# Predictions of a model fitted to DFT for real and hypothetical materials

amorphous Sb18Ge82 was studied in ML-r2SCAN with HSE06's shift (remark: a learned potential made the glass; this method failed a lab check), where its estimated optical band gap (Tauc) equals 0.29 eV. Within ML-r2SCAN with HSE06's shift, amorphous P71Si21La8 oxynitride with 22% N (remark: a learned potential made the glass; this method failed a lab check) is found to have an estimated optical band gap (Tauc) of 5.77 eV.